Within ML-r²SCAN+rVV10, P-4m2 AlInP2(100) [zincblende (110)] on R-3m RbSmSe2(0001) (remark: this method failed a lab check) is found to have a work of separation of 0.2 J/m².
Within ML-r²SCAN+rVV10, Cmcm NiB(010) on P41212 TeO2(100) (remark: this method failed a lab check) is found to have a work of separation of 0.7 J/m².
the OsSi(110)/InGaAs2(100) [zincblende (110)] interface was studied in ML-r²SCAN+rVV10 (remark: this method failed a lab check), where its work of separation equals 2.0 J/m².
Within ML-r²SCAN+rVV10, R3m MoS2(0001) on Cmcm Sr3Sn2O7(100) (remark: this method failed a lab check) is found to have a work of separation of 0.4 J/m².